interface between Sc(0001) and ScB$_{2}$(10$\bar{1}$1) by ML-r²SCAN+rVV10 (remark: this method failed a lab check) -> interfacial cleavage energy 3.22 J/m2
CdAl$_{2}$SiO$_{6}$ in C2/c by ML-r²SCAN -> hole eff. mass 3.4 m0
Os$_{3}$Hf/a-ZrO$_{2}$ stack by ML-r²SCAN (remark: a learned potential made the glass) -> W$_{sep}$ (unrelaxed) 3.52 J/m2
(20$\bar{3}$) Zr$_{8}$CSe$_{3}$ surface in C2/m by ML-PBEsol -> surface energy per unit area 1.43 J/m2
Ca$_{9}$SiSn$_{2}$P$_{3}$N$_{6}$ in R$\bar{3}$ by ML-r²SCAN -> electronic contribution to the dielectric constant from r2SCAN 7.38
melt-quenched amorphous H$_{5}$N$_{37}$Si$_{58}$ (ρ = 3.092 g/cm³) by ML-r²SCAN+rVV10 (remark: a learned potential made the glass) -> ΔE$_{form}$ -0.50 eV/atom
KRb2Al3Se6 in Cm by ML-r²SCAN+rVV10 -> formation energy -1.30 eV/atom
amorphous Ti42Se27Te31 by ML-r²SCAN+rVV10 (remark: a learned potential made the glass) -> density 5.00 g/cm^3